Estimates for ideal, clean interfaces

- ruthenium aluminide (110)/scandium dodecaboride (110) stack: estimated r2SCAN+rVV10 work of separation 4.8 J m⁻²
- PtCoO2(0001)/tetragonal zirconia(101) stack: estimated r2SCAN+rVV10 (remark: this method failed a lab check: work of separation) work of separation 2.7 J m⁻²
- Fd-3m YNi2(111) on P21/m HfS3(001): estimated r2SCAN+rVV10 (remark: this method failed a lab check: work of separation) work of separation 2.3 J m⁻²
- calcium fluoride (111)/silver thioarsenate (010) stack: estimated r2SCAN+rVV10 work of separation 0.3 J m⁻²
- yttrium fluoride (111) with a sodium(110) overlayer: estimated r2SCAN+rVV10 (remark: this method failed a lab check: a work of adhesion's change between two substrates) work of separation 0.6 J m⁻²
- yttrium monoselenide (100)/Y3Ge4(001) stack: estimated r2SCAN+rVV10 work of separation 1.2 J m⁻²
- tetragonal zirconia(101)/zirconium disulfide (0001) stack: estimated r2SCAN+rVV10 work of separation 0.5 J m⁻²
- yttrium nitride (100)/silicon(100) stack: estimated r2SCAN+rVV10 work of separation 1.3 J m⁻²
- rhodium monotelluride (10-11)/lead telluride (111) stack: estimated r2SCAN+rVV10 (remark: this method failed a lab check: work of separation) work of separation 0.4 J m⁻²
- ZrPtGe(001)/AgCd2GaS4(010) stack: estimated r2SCAN+rVV10 (remark: this method failed a lab check: work of separation) work of separation 1.6 J m⁻²
- YNi2(111)/hexagonal cadmium selenide (0001)A stack: estimated r2SCAN+rVV10 (remark: this method failed a lab check: work of separation) work of separation 2.4 J m⁻²
- Fm-3m Pt(111) on Fm-3m Cs2SnCl6(100): estimated r2SCAN+rVV10 (remark: this method failed a lab check: work of separation) work of separation 0.3 J m⁻²
- dititanium carbide (111)/LaPd3(111) stack: estimated r2SCAN+rVV10 work of separation 3.8 J m⁻²
- tungsten carbide (10-11)/Pd7Se4(110) stack: estimated r2SCAN+rVV10 work of separation 3.4 J m⁻²
- P63/mmc Mg(10-11) on I4/mmm Ca4P2O(110): estimated r2SCAN+rVV10 (remark: this method failed a lab check: work of separation) work of separation 0.7 J m⁻²
- chromium tetraboride (101)/NbIr(100) stack: estimated r2SCAN+rVV10 work of separation 4.1 J m⁻²
- Pm-3m ErMg(100) on Pm-3m ScAl3(110): estimated r2SCAN+rVV10 work of separation 2.4 J m⁻²
- PaAs(100)/nickel(100) stack: estimated r2SCAN+rVV10 work of separation 3.6 J m⁻²
- I4/m Zr5Te4(100) on F-43m CdTe(110): estimated r2SCAN+rVV10 (remark: this method failed a lab check: work of separation) work of separation 0.3 J m⁻²
- I-42d CuInS2(101) on Cmcm KCuO2(110): estimated r2SCAN+rVV10 work of separation 0.7 J m⁻²
- Pnma Ca2Sn(001) on Pbcn MgNb2O6(110): estimated r2SCAN+rVV10 work of separation 1.9 J m⁻²
- FeCo(110)/hexagonal cadmium sulfide (10-10) stack: estimated r2SCAN+rVV10 (remark: this method failed a lab check: work of separation) work of separation 1.6 J m⁻²
- LuPd(110)/trigonal germanium dioxide (10-10) stack: estimated r2SCAN+rVV10 (remark: this method failed a lab check: work of separation) work of separation 3.8 J m⁻²
- HgIn(11-20)/protactinium(101) stack: estimated r2SCAN+rVV10 work of separation 2.3 J m⁻²